Surrogate-model predictions

{"compound": "Pnma Fe3C(110) on R-3m HgIn(10-14)", "method": "estimated r2SCAN+rVV10", "ideal work of separation [J m⁻²]": 1.79}
{"compound": "I4/mcm Ir₃Si(110)/Cmcm ScGe(001)", "method": "estimated r2SCAN+rVV10", "ideal work of separation [J m⁻²]": 4.56}